1. Y₃Al₅O₁₂(110) (Ia-3d) on SrCO₃(101) (Pnma): ML-r²SCAN+rVV10 with HSE06 band edges valence band offset (Y₃Al₅O₁₂ relative to SrCO₃) 0.49 eV
2. Cu₂ZnSiS₄(010) (Pmn2₁) on Mg₂Sn(110) (Fm-3m): ML-r²SCAN+rVV10 with HSE06 band edges valence band offset (Cu₂ZnSiS₄ relative to Mg₂Sn) -1.76 eV
3. PbTiO₃(100) (Pm-3m) on BaTiO₃(010) (Amm2): ML-r²SCAN+rVV10 with HSE06 band edges valence band offset (PbTiO₃ relative to BaTiO₃) 1.12 eV
4. Sr₂GeSe₄(010) (Ama2) on ZrO₂(100) (P4₂/nmc): ML-r²SCAN+rVV10 with HSE06 band edges valence band offset (Sr₂GeSe₄ relative to ZrO₂) 2.01 eV
5. P-3m1 La2O2S(01-11) on R-3m Ba3Nb2O8(01-12): ML-r²SCAN+rVV10 with HSE06 band edges valence band offset (La₂O₂S relative to Ba₃Nb₂O₈) 1.86 eV
6. KF(100) (Fm-3m) on CdTe(111)B (F-43m): ML-r²SCAN+rVV10 with HSE06 band edges valence band offset (KF relative to CdTe) -3.90 eV
7. SrSnO₃(010) (Pnma) on SrSnO₃(010) (Pnma), coincidence cell 2: ML-r²SCAN+rVV10 with HSE06 band edges valence band offset (film relative to the substrate) -0.02 eV
8. ZnTe(100) (F-43m) on ZnS(100) (F-43m): ML-r²SCAN+rVV10 with HSE06 band edges valence band offset (ZnTe relative to ZnS) 1.28 eV
9. MgTiO₃(01-12) (R-3) on GaAs(111)A (F-43m), coincidence cell 3: ML-r²SCAN+rVV10 with HSE06 band edges valence band offset (MgTiO₃ relative to GaAs) -3.93 eV
10. BiVO₄(010) (C2/c) on Ga₂O₃(01-12) (R-3c), coincidence cell 2: ML-r²SCAN+rVV10 with HSE06 band edges valence band offset (BiVO₄ relative to Ga₂O₃) 0.86 eV
11. C2/c Ta2O5(100) on P42/mnm GeO2(100): ML-r²SCAN+rVV10 with HSE06 band edges valence band offset (Ta₂O₅ relative to GeO₂) 0.17 eV
12. RbHoSe₂(0001) (R-3m) on CuInS₂(101) (I-42d): ML-r²SCAN+rVV10 with HSE06 band edges (remark: 4f levels left out) valence band offset (RbHoSe₂ relative to CuInS₂) 1.09 eV
13. Fm-3m RbCl(110) on Fm-3m KBr(100): ML-r²SCAN+rVV10 with HSE06 band edges valence band offset (RbCl relative to KBr) -0.64 eV
14. GeAsSe(001) (Pnna) on RuSi(110) (P2₁3): ML-r²SCAN+rVV10 with HSE06 band edges valence band offset (GeAsSe relative to RuSi) -0.94 eV
15. SnS₂(0001) (P-3m1) on CaO(100) (Fm-3m): ML-r²SCAN+rVV10 with HSE06 band edges valence band offset (SnS₂ relative to CaO) -1.20 eV
16. SrTiO₃(110) (Pm-3m) on GaS(0001) (P6₃/mmc): ML-r²SCAN+rVV10 with HSE06 band edges valence band offset (SrTiO₃ relative to GaS) -1.03 eV
17. La₄Ti₃O₁₂(0001) (R-3) on BaNiO₃(10-10) (P6₃/mmc): ML-r²SCAN+rVV10 with HSE06 band edges valence band offset (La₄Ti₃O₁₂ relative to BaNiO₃) 0.37 eV
18. ScAuSn(110) (F-43m) on B₆As(01-12) (R-3m): ML-r²SCAN+rVV10 with HSE06 band edges valence band offset (ScAuSn relative to B₆As) 2.15 eV
19. Fm-3m Rb2TeCl6(110) on R-3c RhF3(10-14): ML-r²SCAN+rVV10 with HSE06 band edges valence band offset (Rb₂TeCl₆ relative to RhF₃) -0.08 eV
20. 4H SiC(0001)A on Sr₂In₂O₅(100) (Ima2), coincidence cell 2: ML-r²SCAN+rVV10 with HSE06 band edges valence band offset (SiC relative to Sr₂In₂O₅) 0.13 eV
21. BaSnO₃(110) (Pm-3m) on GaN(11-20) (P6₃mc): ML-r²SCAN+rVV10 with HSE06 band edges valence band offset (BaSnO₃ relative to GaN) -1.71 eV
22. Cs₂ZrCl₆(100) (Fm-3m) on InGaP₂(001) (P-4m2) [zincblende (100)], coincidence cell 2: ML-r²SCAN+rVV10 with HSE06 band edges valence band offset (Cs₂ZrCl₆ relative to InGaP₂) -3.18 eV
23. CoAl₂O₄(100) (Fd-3m) on BiCuS₂(001) (Pnma): ML-r²SCAN+rVV10 with HSE06 band edges valence band offset (CoAl₂O₄ relative to BiCuS₂) -1.24 eV
24. InGaAs₂(100) (P-4m2) [zincblende (110)] on NaH(100) (Fm-3m): ML-r²SCAN+rVV10 with HSE06 band edges valence band offset (InGaAs₂ relative to NaH) 2.19 eV